Output of a DFT surrogate for known or invented materials (not simulated directly).

Q: What does ML-r2SCAN with HSE06 band edges give for a vacancy on the Si sublattice in monoclinic Mg₂Si₂AsP₃ (space group No. 5) (remark: further charges may be stable)?
A: The donor level (+1/0) above E_v is 0.8 eV.

Q: What does ML-PBEsol give for rhombohedral Sr₃Ca₃P₃N (space group No. 167)?
A: The incompressibility is 49 GPa.

Q: What does ML-r²SCAN give for the (21-32) surface of Ra2Cu8O11 (space group P63/mcm)?
A: The work function Φ is 4.7 eV.

Task: estimate the ML-r2SCAN+rVV10 result for tetragonal Pb₃CdI₈ (space group No. 113).
Answer: electron effective mass m* 0.5 m0

Task: estimate the ML-r²SCAN result for amorphous SiO₂/HfO₂ with a mixed-oxide dipole layer (75% Zr, 25% La) (remark: a learned potential made the glass; this method failed a lab check; the HfO2 is largely crystalline).
Answer: Vth change -0.26 V

Q: What does ML-r²SCAN give for monoclinic praseodymium calcium oxyborate (space group No. 8) (remark: 4f levels left out)?
A: The estimated energy gap is 5.0 eV.

Q: What does ML-r²SCAN give for monoclinic AgPdO(AsO₄) (space group No. 14) (remark: without LO-TO splitting)?
A: The highest-frequency Γ mode without LO–TO splitting is 818 cm^-1.

Task: estimate the ML-r2SCAN+rVV10 result for a neutral vacancy on the Sm sublattice in orthorhombic AuSmS₃ (space group No. 62) (Sm-rich).
Answer: E_form 8.2 eV